Neural-network predictions for materials that may not exist (not simulated directly)

Q: What does ML-r²SCAN+U give for MnGeBO$_{5}$ (P-1)?
A: The shear modulus is 86 GPa.

Q: What does ML-r²SCAN+rVV10 with HSE06 band edges give for P3121 GaPO4(0001) on Pnma SrCO3(100)?
A: The valence-band offset (GaPO$_{4}$ minus SrCO$_{3}$) is -1.23 eV.